A machine-learned model estimated all of the following values to approximate the stated functional; they are not calculations or measurements. Some random noise has been added.

The ML-estimated r2SCAN relaxed adhesion energy (work per area to split the interface, minimized over which surface keeps the impurity) for an overlayer of Rh(111) on O-ended PtCoO2(0001) (delafossite structure) with 1.5e15 S atoms per square centimetre at the buried interface (remark: not checked against measurements) is 0.18 J/m2.
When an interface between YRh and Si(001) containing Cu at an interstitial site (remark: an idealized interface) is treated with ML-estimated r2SCAN, the interfacial segregation energy is -2.0 eV.
In the ML-estimated HSE06 description of the vacancy-centred Be4V cluster in germanium with a single S interstitial attached, the trapping energy (energy released when the neutral cluster binds one more neutral interstitial) is 5.7 eV.
Turning to a complex of Zn on the Ge sublattice and substitutional Ru on the Si site at nearest-neighbour separation in SiGe, ordered as zinc blende (the real alloy is random), the ML-estimated HSE06 complex binding energy (sum of the two neutral formation energies minus that of the neutral pair) amounts to 0.7 eV.
This section concerns Au(001) in contact with YF3(111) (β-YF3 structure) across an interface containing Cr at an areal density of 11.8 nm^-2 (remark: this method failed a lab check: a work of adhesion's change between two substrates), whose work of separation in ML-estimated r2SCAN+rVV10 is 1.1 J/m2.
The entry for substitutional Bi on the Si site located at the Si(001)/ZrW2 boundary (remark: an idealized interface) records the ML-estimated r2SCAN interface segregation energy (referenced to the dopant inside the semiconductor, negative if the best interface site attracts it) as -1.6 eV.
With the ML-estimated r2SCAN functional, the best-site segregation energy (interface minus semiconductor interior) for interstitial F at an interface site in the BaGe6/Si(110) stack (remark: an idealized interface) works out to -2.9 eV.
For the energy of segregation (dopant at the optimal interface site minus dopant in the semiconductor) of the Ag_i defect at the junction of Zr3Ga2 (relaxed from COD 1522710) and Si(001) (remark: an idealized interface), ML-estimated r2SCAN yields -1.0 eV.
What does ML-estimated HSE06 give for the binding energy of a pair of adjacent defects in SiGe comprising the Hf-on-Ge substitution and Ni occupying one Ge site (remark: all defects neutral)? about 0.59 eV.
The ML-estimated HSE06 functional places the binding energy (energy released when two neutral defects form a neutral pair) for the Mo_i defect and an interstitial Cr atom on neighbouring sites in GaN at 2.5 eV.
With exchange and correlation described by ML-estimated HSE06, the pair dissociation energy (energy needed to split the neutral pair into isolated neutral defects) for substitutional Au on the Ce site and Ru at an interstitial site side by side in fluorite CeO2 is about 4.29 eV.
In the case of the product of an extra Na atom between lattice sites falling into a vacant Ti site in anatase TiO2, the pair binding energy (neutral charge states, negative if unbound) from ML-estimated HSE06 is about 4.90 eV.
